Estimated by a model fitted to DFT

* cubic Ag(100)/hexagonal WN(10-12): surrogate r2SCAN+rVV10 work of separation 3.06 J/m²
* I41/amd BaCu2O2(001) on Fdd2 Ag2O3(010): surrogate r2SCAN+rVV10 work of separation 2.55 J/m²
* tetragonal CuAu(101)/cubic ScB12(111): surrogate r2SCAN+rVV10 work of separation 3.2 J/m²
* hexagonal NbAu2(10-10)/trigonal Ta2N(11-2-1): surrogate r2SCAN+rVV10 work of separation 4.72 J/m²
* Fm-3m ScB12(100) on Cmcm InPO4(011): surrogate r2SCAN+rVV10 (remark: this method failed a lab check: work of separation) work of separation 1.99 J/m²
* hexagonal AuSn(0001)/orthorhombic Ag5SbS4(110): surrogate r2SCAN+rVV10 (remark: this method failed a lab check: work of separation) work of separation 1.23 J/m²
* tetragonal Mo2N(001)/cubic ErNiSb(110): surrogate r2SCAN+rVV10 (remark: this method failed a lab check: work of separation) work of separation 2.62 J/m²
* monoclinic TaAs2(10-1)/cubic Au(111): surrogate r2SCAN+rVV10 work of separation 1.41 J/m²
* cubic TbMg(111)/hexagonal TaGe2(10-11): surrogate r2SCAN+rVV10 work of separation 2.82 J/m²
* tetragonal Y2BiO2(001)/orthorhombic ScGe2(010): surrogate r2SCAN+rVV10 work of separation 3.06 J/m²
* orthorhombic Bi2TeO6(010)/hexagonal GaN(11-20): surrogate r2SCAN+rVV10 work of separation 2.75 J/m²
* Fm-3m Pb(111) on I4/mmm Y2BiO2(103): surrogate r2SCAN+rVV10 work of separation 0.76 J/m²